# Estimates from a network trained on simulations for possibly hypothetical materials

ML-DD-r2SCANH with spin-orbit coupling run on ZnCd3Se4 [P-43m] finished: estimated band-gap energy = 1.94 eV
ML-HSE06 hybrid DFT run on Ce2Ge3Te6 [R-3m] finished: estimated band-gap energy = 1.16 eV
ML-HSE06 hybrid DFT run on HfMgF6 [R-3m] finished: estimated band-gap energy = 9.48 eV
ML-HSE06 hybrid DFT run on Al2HgRbO4 [P6_3/mmc] finished: estimated band-gap energy = 1.11 eV
ML-DD-r2SCANH with spin-orbit coupling run on Fr2MgTe2 [Cmc21] finished: estimated band-gap energy = 3.02 eV
ML-HSE06 with spin-orbit coupling run on In2MgCa2S6 [P31m] finished: estimated band-gap energy = 2.22 eV
ML-HSE06 hybrid DFT run on Na3NbO4 [P2/c] finished: estimated band-gap energy = 5.66 eV
ML-HSE06 hybrid DFT run on Hf6AgO15 [P-1] finished: estimated band-gap energy = 1.66 eV